Estimates, from a fitted model

For each compound: ML-estimated relative permittivity; ML-estimated shear modulus [GPa]; ML-estimated high-frequency dielectric constant
Sm4Zr3CO14, 22.4 70 4.11
Na1.15Ag0.85MoO4, 8.0 18.3 3.58
K2SSe0.05O3.95, 6.3 14.7 2.25
HfTaSmO6, 27.3 84 4.45
Mn3H16As2O16, 7.5 20.8 2.66
RbHI2, 5.5 4.85 3.15
CaCo0.92Al0.144Ga0.016Si1.92O6, 8.4 67 2.96
La3Ga3.4Al1.6SnO14, 18.0 49.3 3.38
PbTi0.41Sn0.59O3, 718 53 6.1
YCaKSi2O7, 9.4 46.3 2.81
MoAgLiO4, 8.0 16.3 3.82
Bi0.14Y0.86VO4, 13.7 47.0 4.14
FeSb2O6, 12.2 81 4.20
NaO5PtRbS, 6.5 19.1 2.88
Ca0.44Y0.56F2.36, 8.4 43.2 2.26
DyCr0.85Fe0.15O4, 12.6 50 4.62